Formula, Symmetry, Functional, Remark, Result
Sc8 Te1(100) slab, "I4/mmm, No. 139", ML-DFT (r2SCAN), -, surface formation energy 1.05 J m-2
P₉₂N₈ glass (density 2.399 g/cm³), -, ML-r2SCAN+rVV10, a learned potential made the glass, E_form 0.13 eV per atom